A fitted model's guesses for known or invented materials.

YFeSi$_{3}$ in Cmmm; ML-DFT (r2SCAN); volume magnetization μ$_{0M}$: 0.008 T
ZrMg$_{2}$Co$_{9}$ in R$\bar{3}$m; ML-DFT (r2SCAN); volume magnetization μ$_{0M}$: 1.049 T
CeNi$_{5}$In in P6$_{3}$/mmc; ML-DFT (r2SCAN); volume magnetization μ$_{0M}$: 0.031 T
Ba3MnY2O9 in Cm; ML-DFT (r2SCAN); volume magnetization μ$_{0M}$: 0.128 T